Machine-learning estimates, not calculations

Task: estimate the ML-estimated hybrid DFT (HSE06) result for a substitutional Fe impurity at the Hf site adjacent to a substitutional Na impurity at the Zr site (Fe$_{\mathrm{Hf}}$–Na$_{\mathrm{Zr}}$) in HZO (Pc) (ordered alloy).
Answer: binding energy (positive if they attract) (Fe_Hf(-1) + Na_Zr(-3) → Fe_Hf–Na_Zr(-4)) -0.25 eV

Q: What does ML-hybrid DFT (HSE06) give for a substitutional Si impurity at the O site adjacent to a substitutional Zr impurity at the Hf site (Si$_{\mathrm{O}}$–Zr$_{\mathrm{Hf}}$) in monoclinic hafnium oxide?
A: The binding energy (positive if they attract) (Si_O(+6) + Zr_Hf(0) → Si_O–Zr_Hf(+6)) is 0.1 eV.